V3Si/InAs(110) Schottky contact | ML-r²SCAN with HSE06 band edges (remark: this method failed a lab check) | n-type Schottky barrier height -0.45 eV